Estimates, from a fitted model

Table. ML-estimated band gap [eV].
Ti0.24Co0.76Se2 0.50
NaZrCuS$_{3}$ 1.51
Bi$_{0.7}$Sb$_{0.3}$SeI 1.35
SrPr$_{2}$CdGa$_{2}$Se$_{8}$ 2.19
Rb$_{0.03}$Cs$_{0.97}$NiCl$_{3}$ 3.50
Rb2SnBr5.6I0.4 (Fm-3m) 2.40
GeS$_{3}$ 2.74
YSbPt0.8Pd0.2 0.16